Output of a DFT surrogate for known or invented materials (not calculations).

When AlTa3N6 (C2/m) is calculated with ML-r2SCAN+rVV10, the electron effective mass is 0.59 electron masses.
When As<sub>4</sub>H<sub>19</sub>C<sub>16</sub>N<sub>2</sub>ClO<sub>2</sub> (P-1) is calculated with ML-r2SCAN+rVV10, the electron effective mass is 5.9 electron masses.
When Sr<sub>4</sub>P<sub>2</sub>IBr (R-3m) is calculated with ML-r2SCAN+rVV10, the electron effective mass is 0.46 electron masses.
When PdGeAuO<sub>6</sub> (C2/c) is calculated with ML-r2SCAN, the electron effective mass is 1.59 electron masses.